Task: estimate the ML-r2SCAN+rVV10 result for Cs3As2Br6Cl3 (space group P312).
Answer: cell volume per atom 33.3 Å3/atom

Q: What does ML-r2SCAN give for NiCu3Au2 (space group Cmmm)?
A: The product of electrical resistivity ρ and carrier mean free path λ is 10.7 ×10⁻¹⁶ Ω m².

Task: estimate the ML-r2SCAN result for Ca2PtSb2V (space group Fmmm).
Answer: electronic density of states at the Fermi level N(EF) 0.344 per eV per atom

Q: What does ML-r2SCAN give for PrYO2Te (space group I4mm)?
A: The F_vib(298 K) is -1 meV atom⁻¹.

Task: estimate the ML-r2SCAN result for InNi9Al2 (space group Cmmm).
Answer: spin polarization of the current 25 %

Q: What does ML-r2SCAN give for Ra2CaSi2O7 (space group P-421m) (at 300 K)?
A: The anharmonic linewidth/frequency (heat-capacity-weighted, %) is 2.83.

Task: estimate the ML-r2SCAN result for Zr2CuAl8 (space group P4/mmm).
Answer: elastic constant C33 183 GPa

Q: What does ML-r2SCAN give for La2MgGeO6 (space group P21/c) (T = 300 K)?
A: The wave-like tunneling share of κL in percent is 10.1.

Task: estimate the ML-r2SCAN result for Lu2Au2Sn (space group P4/mbm).
Answer: Fermi-level DOS including spin-orbit effects 0.309 per eV per atom

Q: What does ML-r2SCAN give for La5ZrAl6 (space group Immm)?
A: The C_abs/V of a small sphere in water (400–700 nm) is 13.3 μm²/μm³.

Task: estimate the ML-r2SCAN result for Cu2NiIn (space group P4/mmm).
Answer: lightness in the CIE L*a*b* color space 78.2

Q: What does ML-r2SCAN shifted to the HSE06 gap + spin-orbit coupling give for K2LaNpO6 (space group Fm-3m)?
A: The threshold energy for direct absorption of 1 per micrometer is 3.39 eV.